Rough figures, taken from calculations and perturbed at random.

The approximate r2SCAN+rVV10 number for the unrelaxed work of separation of monolayer InSe on TiS2 is 0.21 J/m².
Approximate r2SCAN+rVV10 predicts the unrelaxed work of separation for monolayer MoTe2 on Re(0001) to be 1.6 J/m².
This section concerns the Pt(100)/ML antimonene contact, whose unrelaxed work of separation in approximate r2SCAN+rVV10 is about 2.43 J/m².
Checked the approximate r2SCAN+rVV10 unrelaxed work of separation for the In(101)/ML SnS contact and got 0.2 J/m².
In the case of the crystalline Mo/HfO2 interface, interfacial oxygen 2 nm⁻² (remark: a learned potential made the glass), the unrelaxed work of separation from approximate DFT (r2SCAN) is about 2.74 J/m².
